Rough figures, taken from calculations and perturbed at random

approximate HSE06 gives the La_Hf-Cu_i complex in monoclinic HfO2 (space group P21/c) a transition level above valence band (0/-2) of 5.44 eV.